Output of a DFT surrogate for known or invented materials (not calculations):

crystal; theory; remark; V_t shift [V]
amorphous SiO2/HfO2 interface modified by an oxide layer of 75 at.% Sn and 25 at.% Ba on a cation basis; ML-r²SCAN; "a learned potential made the glass; this method failed a lab check; the HfO2 is largely crystalline"; -0.442